ML-r2SCAN meta-GGA gives the LaBi₂Ga₂(001) surface in I4/mmm a surface energy of 0.29 J/m². ML-r2SCAN+rVV10 gives the ordered Cd₀.₄Zn₀.₆Se(100) surface in I-4m2 a surface energy of 0.51 J/m².